# Approximate values from a learned model for materials that may not exist (not first-principles results)

At the ML-HSE06 + SOC level, Zn0.1875Mg0.8125Se0.6875Te0.3125/Hg0.25Mg0.75S0.9375Te0.0625 on GaAs(001) (remark: this method failed a lab check) shows an electron barrier from the first layer into the second of -0.73 eV. At the ML-r²SCAN level, BeGeO2Cl2 (No. 122) shows a predicted band gap of 5.05 eV. According to ML-r²SCAN, Co6GeSi (No. 187) has a shear modulus of 70 GPa. At the ML-r2SCAN+rVV10 level, a stack of two V2PdSe6 monolayers (remark: this method failed a lab check) shows a work of separation of 0.378 J/m². According to ML-RPBE, the (001) surface of Zr2SnPPo2 (P-4m2) has an adsorption energy of CO by RPBE of -0.06 eV. According to ML-r²SCAN, amorphous SiO2/HfO2 with an oxide layer of 50% Ra and 50% Sc, at 10.9×10¹⁴ cations/cm² (remark: a learned potential made the glass; this method failed a lab check; the HfO2 is largely crystalline) has a threshold shift of -0.701 V. According to ML-r²SCAN, the Gd3TlO6 (21-34) surface (No. 148) (from the bulk band edges) has an ionization energy of 5.22 eV. According to ML-r2SCAN+rVV10, C2/m In2Ge2O7(110) on P63/m Sr3GaN3(0001) (remark: this method failed a lab check) has a work of separation of 1.71 J/m². At the ML-r²SCAN level, Y3InN (Pm-3m) shows a bulk modulus of 92 GPa. At the ML-r²SCAN level, Na4AgTeO6 (No. 15) shows a bulk modulus of 73 GPa. At the ML-r2SCAN+rVV10 level, Sc5Al2Ga3Se6S9 (No. 2) (temperature: 300) shows a mean lattice thermal conductivity with one isotope of each element at 300 K by the Boltzmann equation in r2SCAN of 4.1 W/(m K). According to ML-r²SCAN, the BiAlRuO6 (110) surface (No. 102) (from the bulk band edges) has an ionization energy of 6.70 eV. At the ML-r2SCAN+rVV10 level, the (10-11) surface of Zn3PdO2F4 (P-3m1) (from the bulk band edges) shows an ionization energy of 6.44 eV. According to ML-DD-RSH-CAM, an O vacancy in α-CsB5O8 (remark: further charges may be stable) has a transition level above valence band (+1/0) of 5.54 eV. At the ML-r2SCAN with HSE06 band edges level, a Sn-on-Mn antisite in Cu2MnSnS4 (No. 41) (remark: further charges may be stable) shows a transition level above valence band (+1/0) of 0.65 eV. According to ML-r2SCAN+rVV10 with HSE06 band edges, P-3m1 SnS2(0001) on Fd-3m Si(110) has a valence offset (film less substrate) of -0.87 eV. According to ML-r2SCAN+rVV10 with HSE06 band edges, the Ba (110)/BeO (10−10) interface has an electron barrier of 3.63 eV. At the ML-r2SCAN+rVV10 with HSE06 band edges level, Bi-site In in Ag3Bi2Br9 (No. 164) (remark: further charges may be stable) shows a transition level above valence band (0/-1) of 2.12 eV. At the ML-r2SCAN with HSE06's shift level, amorphous Ga18Sn5Ge42Te35 (at.%) (remark: a learned potential made the glass; this method failed a lab check) shows a predicted Tauc gap of 0.49 eV. At the ML-r²SCAN level, the interface between Y2Au and AlGaN2 (000-1) shows an interface energy of -0.01 J/m². According to ML-r²SCAN, amorphous (Ta2O5)0.379(HfO2)0.331(SiO2)0.29 (remark: a learned potential made the glass) has a static dielectric constant of 13.5. At the ML-r2SCAN+rVV10 with HSE06 band edges level, the Pt3Sn (111)/Ta3N5 (110) interface shows an electron barrier of 0.72 eV. At the ML-r²SCAN level, amorphous (SiO2)0.507(La2O3)0.254(Al2O3)0.239 (remark: a learned potential made the glass) shows a formation energy of -3.30 eV/atom. At the ML-r²SCAN level, Ga dissolved in Al at 800 K shows a free energy of segregation to grain boundaries of -0.24 eV.